Estimates for ideal, clean interfaces

## Pm-3m SrTl(110) grown on P6/mmm hafnium diboride (10-11)
estimated r2SCAN+rVV10 results
ideal work of separation (W_sep): 2 J/m^2

## P-62m Pt2Ge(11-21) grown on I41md tantalum phosphide (101)
estimated r2SCAN+rVV10 results
ideal work of separation (W_sep): 3.2 J/m^2

## Pm-3m BaMoO3(110) grown on P-3m1 Sm2O2Se(01-11)
estimated r2SCAN+rVV10 results
remark: this method failed a lab check: work of separation
ideal work of separation (W_sep): 1.3 J/m^2

## I-4 Zr3Te(100) grown on Pnma Pd3B(001)
estimated r2SCAN+rVV10 results
ideal work of separation (W_sep): 3.3 J/m^2